{"formula": "Au4Tm3(021) surface", "sg": "No. 65", "xc": "ML-r2SCAN+rVV10", "γ_surf [J/m2]": 1.4}
{"formula": "Te-In glass (9 at.% In, balance Te)", "xc": "ML-r2SCAN+rVV10", "remark": "a learned potential made the glass", "per-atom formation energy [eV atom⁻¹]": 0.0}
{"formula": "ScOBr", "sg": "Pmmn", "case": "Br vacancy, in the growth that favours it most", "xc": "ML-r2SCAN+rVV10 with HSE06 band edges", "remark": "further charges may be stable", "defect formation energy with E_F halfway between the VBM and CBM [eV]": 0.1}
{"formula": "TiZrSeSO8", "sg": "No. 2", "xc": "ML-r2SCAN+rVV10", "B_0 [GPa]": 47}
{"formula": "interface between WIr3 and 6H-SiC(000-1)", "xc": "ML-r2SCAN meta-GGA", "γ_int [J/m2]": 1.1}
{"formula": "indium lanthanum tin germanium oxide glass (In0.55La0.19Sn0.16Ge0.1O1.63)", "xc": "ML-r2SCAN+rVV10", "remark": "a learned potential made the glass", "density (d) [g/cm^3]": 6.5}
{"formula": "In2(TeO3)3", "sg": "Pnma", "xc": "ML-r2SCAN meta-GGA", "total (electronic + ionic) dielectric constant": 16}
{"formula": "Ho3CuCsAs7", "sg": "P63", "case": "interstitial H, in the growth that favours it most", "xc": "ML-r2SCAN with HSE06 band edges", "remark": "further charges may be stable", "defect formation energy with E_F halfway between the VBM and CBM [eV]": 1.3}